These notes report only estimates from a machine-learned model of what the named methods would give, not calculations or measurements. Some random noise has been added.

In the ML-r2SCAN description of an extra Hf atom between lattice sites at the interface of NbGe2 on SiGe(110) (remark: an idealized interface), the bulk-to-interface segregation energy is -3.28 eV.
For a single Na interstitial at the junction of ZrAg and Si(001) (remark: an idealized interface), the dopant segregation energy (best interface site relative to the semiconductor interior, negative if the interface is preferred) at the ML-r2SCAN level of theory is -2.4 eV.
ML-r2SCAN puts the best-site segregation energy (interface minus semiconductor interior) for Al occupying one Ge site at an interface site in the Nb3Ge/Ge(110) stack (remark: an idealized interface) at about -1.0 eV.
In ML-r2SCAN, the interface segregation energy associated with substitutional Al at the buried interface of ScNiSi-covered Si(001) (remark: an idealized interface) is -1.0 eV.
The dopant segregation energy (positive if the dopant prefers the semiconductor interior to every interface site) for an interstitial Au atom at the interface of SiGe(110) with an overlayer of Ir (remark: an idealized interface), according to ML-r2SCAN, is -2.4 eV.
Here the segregation energy (final minus initial energy as the dopant leaves the semiconductor interior for the best interface site) for Ga on a host lattice site at the Ge(110) face beneath a layer of ZrNi2Ga (remark: an idealized interface) is given by ML-r2SCAN as about -0.7 eV.
If ML-r2SCAN is used for Sn substituting for Si at the interface of Mn5Ge3 on SiGe(110) (remark: an idealized interface), the resulting best-site segregation energy (interface minus semiconductor interior) is about -0.08 eV.
[ML-r2SCAN] The segregation energy (minimum dopant energy over interface sites minus its energy within the semiconductor) for an interstitial Mo atom at the Ge(001) face beneath a layer of Tl (remark: an idealized interface) is about -1.17 eV.
Our ML-r2SCAN estimate of the segregation energy (dopant energy at the best interface site minus that inside the semiconductor) for an interstitial H atom at the interface of Si(111) with an overlayer of WC (remark: an idealized interface) is -1.0 eV.
Q: What is the ML-r2SCAN interfacial dopant segregation energy for a single H interstitial placed at the HfN-on-Si(001) interface (remark: an idealized interface)? A: about -1.0 eV.
The ML-r2SCAN bulk-to-interface transfer energy (dopant energy at the best interface site minus that in the semiconductor) for interstitial W at the interface between ScAl3 and SiGe(001) (remark: an idealized interface) is about -1.4 eV.
ML-r2SCAN predicts the dopant segregation energy (positive if the dopant prefers the semiconductor interior to every interface site) for one Ge atom in place of a host Si atom at the junction of Cu3Se2 (relaxed from COD 9009856) and Si(001) (remark: an idealized interface) to be about -0.1 eV.
